Estimated by a model fitted to DFT

According to surrogate r2SCAN+rVV10, Fm-3m PbSe(110) on F-43m BeS(110) has a W_sep of 0.35 J/m2.

At the surrogate r2SCAN+rVV10 level, Fm-3m Au(110) on Fm-3m VN(100) shows a W_sep of 1.46 J/m2.

According to surrogate r2SCAN+rVV10, I4/mmm Pt2Si(101) on R-3m RbHoO2(0001) (remark: this method failed a lab check: work of separation) has a W_sep of 0.54 J/m2.

According to surrogate r2SCAN+rVV10, P6/mmm YSi2(10-10) on I-4 Ni3P(110) has a W_sep of 2.64 J/m2.

According to surrogate r2SCAN+rVV10, TiB2(0001) (P6/mmm) on a CdAs2(100) (I4122) substrate (remark: this method failed a lab check: work of separation) has a W_sep of 3.4 J/m2.

At the surrogate r2SCAN+rVV10 level, AuZn(100) (Pm-3m) on a Mg3Sb2(0001) (P-3m1) substrate (remark: this method failed a lab check: work of separation) shows a W_sep of 1.49 J/m2.

At the surrogate r2SCAN+rVV10 level, Ag(111) deposited on Si-terminated W5Si3-structured Mo5Si3(110) (remark: this method has passed no lab check, and failed one on pairs that react) shows a W_sep of 2.04 J/m2.

At the surrogate r2SCAN+rVV10 level, W5Si3(100) (I4/mcm) on a Ba2ZrS4(001) (I4/mmm) substrate (remark: this method failed a lab check: work of separation) shows a W_sep of 1.33 J/m2.

According to surrogate r2SCAN+rVV10, Fm-3m NaF(100) on R-3 Y6WO12(11-20) has a W_sep of 0.59 J/m2.

According to surrogate r2SCAN+rVV10, ZnP2(001) (P43212) on a BaS3(001) (P-421m) substrate has a W_sep of 0.68 J/m2.

At the surrogate r2SCAN+rVV10 level, Fm-3m ErSb(100) on P4/mcc TaTe4(100) shows a W_sep of 0.55 J/m2.

At the surrogate r2SCAN+rVV10 level, La4Ti3O12(01-12) (R-3) on a LaFeO3(110) (Pnma) substrate shows a W_sep of 2.25 J/m2.